Estimated by a model fitted to DFT

Task: estimate the ML-r²SCAN+rVV10 result for LaP(100)/MgF2(100).
Answer: work of separation 0.42 J m⁻²

Task: estimate the ML-r²SCAN+rVV10 result for SiC2N4(100)/Li2Te(110).
Answer: work of separation 1.19 J m⁻²

Q: What does ML-r²SCAN+rVV10 give for NbTe2(20-1)/GaS(0001) (remark: this method failed a lab check: work of separation)?
A: The work of separation is 0.28 J m⁻².

Task: estimate the ML-r²SCAN+rVV10 result for Bi2Al4O9(010)/AlGaAs2(100) [zincblende (110)].
Answer: work of separation 0.81 J m⁻²

Task: estimate the ML-r²SCAN+rVV10 result for Pt3Sn(111) on TiO2(100) (rutile structure) (remark: this method failed a lab check: a work of adhesion's change between two substrates).
Answer: work of separation 0.55 J m⁻²

Task: estimate the ML-r²SCAN+rVV10 result for Pm-3m YbIn(110) on C2/c ZnSiO3(100) (remark: this method failed a lab check: work of separation).
Answer: work of separation 2.79 J m⁻²

Q: What does ML-r²SCAN+rVV10 give for Fm-3m YB12(110) on Pca21 HfO2(110) (remark: this method failed a lab check: work of separation)?
A: The work of separation is 2.85 J m⁻².

Q: What does ML-r²SCAN+rVV10 give for NiTe2(0001)/AgScO2(0001) (remark: this method failed a lab check: work of separation)?
A: The work of separation is 1.19 J m⁻².

Task: estimate the ML-r²SCAN+rVV10 result for MnPt(110)/TaB2(10-11).
Answer: work of separation 3.34 J m⁻²

Task: estimate the ML-r²SCAN+rVV10 result for Li3As(0001)/CeO2(111).
Answer: work of separation 0.97 J m⁻²

Q: What does ML-r²SCAN+rVV10 give for R-3c LaCuO3(01-12) on Pa-3 PtAs2(100) (remark: this method failed a lab check: work of separation)?
A: The work of separation is 2.19 J m⁻².

Task: estimate the ML-r²SCAN+rVV10 result for TiB2(10-11)/SrP(10-10) (remark: this method failed a lab check: work of separation).
Answer: work of separation 2.11 J m⁻²